Predictions of a model fitted to DFT for real and hypothetical materials (not first-principles results)

- Rh (111)–Ti-terminated 211 MAX-type Ti2AlC (0001) interface: ML-r2SCAN+rVV10 (remark: this method failed a lab check) work of separation 6.28 J/m²
- Ta3Ag/a-Al2O3: ML-r²SCAN (remark: a learned potential made the glass) unrelaxed work of separation 1.54 J/m²
- orthorhombic Mn2Sc3Si3 (Cmcm): ML-r²SCAN formation energy -0.69 eV per atom
- Mo (110)–fluorite-type CaF2 (110) interface: ML-r2SCAN+rVV10 (remark: this method failed a lab check) work of separation 0.65 J/m²
- monoclinic Zn6AuPt2 (C2/m): ML-r²SCAN bulk modulus 146 GPa
- Pm-3m RuAl(110) on P21/c La2SiO5(010): ML-r2SCAN+rVV10 with HSE06 band edges (remark: this method failed a lab check) electron barrier 2.63 eV
- orthorhombic AgPt4Cr (Pmmm): ML-r²SCAN plasma frequency 4.12 eV
- monoclinic Pd3Bi4Ge4 (Cm): ML-r²SCAN bulk modulus 73 GPa
- a-Ta0.8In0.2O2.3 on top of SiGe: ML-r2SCAN with hybrid band edges, after melting in r2SCAN (remark: this method failed a lab check) electron barrier 1.00 eV
- film of Ti5Ge3 on Si (100): ML-r²SCAN interface energy 0.71 J/m²
- Ca0.5Pb0.5Zr0.5Hf0.5O3/LaGa0.25Y0.75O3 on GdScO3(001): an ML model of a dielectric-dependent hybrid + SOC (remark: this method failed a lab check) electron barrier from the first layer into the second 1.06 eV
- tetragonal Hg2Cu21Zn27Sr3(111) surface (P4/mnc): ML-r²SCAN work function 3.76 eV
- Nb2W6Mo3 (C2/m): ML-r²SCAN formation energy -0.03 eV per atom
- orthorhombic W3Y2O12 (Pbcn), O-site N (NO): ML-HSE (remark: further charges may be stable) transition level above valence band (0/-1) 2.78 eV
- rhombohedral Ni4UN5(10-11) surface (R-3m): ML-r²SCAN work function 5.03 eV
- film of ScAu on ZnS (001): ML-r2SCAN with HSE06 band edges (remark: this method failed a lab check) electron barrier 0.84 eV